Estimates for ideal, clean interfaces

At the ML-estimated r²SCAN+rVV10 level, P63/mmc Be(0001) on Pna21 MgSiN2(100) (remark: this method failed a lab check: work of separation) shows an ideal work of separation (W_sep) of 1.74 J m-2.

At the ML-estimated r²SCAN+rVV10 level, Ba2ZrO4(001) with a TiB(101) overlayer (remark: this method failed a lab check: work of separation) shows an ideal work of separation (W_sep) of 1.52 J m-2.

At the ML-estimated r²SCAN+rVV10 level, SrTl(100) with a NbO(110) overlayer shows an ideal work of separation (W_sep) of 1.61 J m-2.

According to ML-estimated r²SCAN+rVV10, Ag3Sn(001) with a W2C(101) overlayer has an ideal work of separation (W_sep) of 2.61 J m-2.

At the ML-estimated r²SCAN+rVV10 level, the BaF2(111) (fluorite type)/La(111) interface (remark: this method failed a lab check: a work of adhesion's change between two substrates) shows a separation work of 0.7 J m-2.

According to ML-estimated r²SCAN+rVV10, the LiYF4(112) (scheelite type)/Au(111) interface (remark: this method failed a lab check: a work of adhesion's change between two substrates) has a separation work of 0.38 J m-2.

According to ML-estimated r²SCAN+rVV10, TaO2(100) with a VN(100) overlayer has an ideal work of separation (W_sep) of 1.8 J m-2.

At the ML-estimated r²SCAN+rVV10 level, ZrTe2(0001) with a Pt2Ge3(201) overlayer shows an ideal work of separation (W_sep) of 0.59 J m-2.

At the ML-estimated r²SCAN+rVV10 level, Pnma PtSi(011) on P-3m1 MgAl2C2(0001) (remark: this method failed a lab check: work of separation) shows an ideal work of separation (W_sep) of 2.22 J m-2.

At the ML-estimated r²SCAN+rVV10 level, R-3m Ti5Al2C3(0001) on P63mc AlN(11-20) (remark: this method failed a lab check: work of separation) shows an ideal work of separation (W_sep) of 2.95 J m-2.

According to ML-estimated r²SCAN+rVV10, TlInSe2(211) with a cubic CdSe(100) overlayer has an ideal work of separation (W_sep) of 0.54 J m-2.

At the ML-estimated r²SCAN+rVV10 level, PdS2(001) with a SrBi2Ta2O9(100) overlayer shows an ideal work of separation (W_sep) of 0.42 J m-2.

At the ML-estimated r²SCAN+rVV10 level, ZnAs(001) with a CoAl(110) overlayer (remark: this method failed a lab check: work of separation) shows an ideal work of separation (W_sep) of 1.91 J m-2.

According to ML-estimated r²SCAN+rVV10, SrWO4(101) with a TiSi2(001) (Cmcm) overlayer (remark: this method failed a lab check: work of separation) has an ideal work of separation (W_sep) of 0.66 J m-2.

According to ML-estimated r²SCAN+rVV10, Dy2O2Te(101) with a Li3As(10-10) overlayer has an ideal work of separation (W_sep) of 0.8 J m-2.

At the ML-estimated r²SCAN+rVV10 level, BiOCl(001) with a PbI2(0001) overlayer shows an ideal work of separation (W_sep) of 0.2 J m-2.

According to ML-estimated r²SCAN+rVV10, orthorhombic CaSnO3(010) with a ZrTe(10-10) overlayer (remark: this method failed a lab check: work of separation) has an ideal work of separation (W_sep) of 0.45 J m-2.

At the ML-estimated r²SCAN+rVV10 level, InAs(110) with a TiIr3(110) overlayer (remark: this method failed a lab check: work of separation) shows an ideal work of separation (W_sep) of 2.57 J m-2.

According to ML-estimated r²SCAN+rVV10, NbIr(101) with an YSi(001) overlayer has an ideal work of separation (W_sep) of 2.83 J m-2.

According to ML-estimated r²SCAN+rVV10, Mg2Ge(111) with a ThRh3(111) overlayer (remark: this method failed a lab check: work of separation) has an ideal work of separation (W_sep) of 2.17 J m-2.

At the ML-estimated r²SCAN+rVV10 level, RbSmO2(0001) with a ThGe(100) overlayer (remark: this method failed a lab check: work of separation) shows an ideal work of separation (W_sep) of 0.3 J m-2.

According to ML-estimated r²SCAN+rVV10, Ag5SbS4(110) with an Au(110) overlayer (remark: this method failed a lab check: work of separation) has an ideal work of separation (W_sep) of 1.18 J m-2.

According to ML-estimated r²SCAN+rVV10, BeTe(100) with a Cu(100) overlayer (remark: this method failed a lab check: work of separation) has an ideal work of separation (W_sep) of 1.68 J m-2.

At the ML-estimated r²SCAN+rVV10 level, TiW(100) [bcc (100)] with a Cu3Au(111) overlayer shows an ideal work of separation (W_sep) of 3.47 J m-2.

At the ML-estimated r²SCAN+rVV10 level, hexagonal CuAlO2(10-10) with a Zr3Ge(100) overlayer (remark: this method failed a lab check: work of separation) shows an ideal work of separation (W_sep) of 2.07 J m-2.

At the ML-estimated r²SCAN+rVV10 level, BaGeO3(001) with a TaSb2(20-1) overlayer (remark: this method failed a lab check: work of separation) shows an ideal work of separation (W_sep) of 0.44 J m-2.

According to ML-estimated r²SCAN+rVV10, NdGaO3(001) with a Pt(110) overlayer (remark: this method failed a lab check: work of separation) has an ideal work of separation (W_sep) of 2.12 J m-2.

According to ML-estimated r²SCAN+rVV10, ZrSi(001) with a TaO2(100) overlayer has an ideal work of separation (W_sep) of 2.12 J m-2.

According to ML-estimated r²SCAN+rVV10, the SiO2(001) (α-cristobalite structure)/Sb(0001) interface (remark: this method failed a lab check: a work of adhesion's change between two substrates) has a separation work of 0.81 J m-2.

According to ML-estimated r²SCAN+rVV10, TiTe2(0001) with a body-centered cubic W(100) overlayer has an ideal work of separation (W_sep) of 2.23 J m-2.

According to ML-estimated r²SCAN+rVV10, RbSmO2(10-14) with an YNiSb(110) overlayer has an ideal work of separation (W_sep) of 0.98 J m-2.

At the ML-estimated r²SCAN+rVV10 level, I4/mcm Ta2Ni(211) on Fm-3m Co2MnSi(111) shows an ideal work of separation (W_sep) of 5.15 J m-2.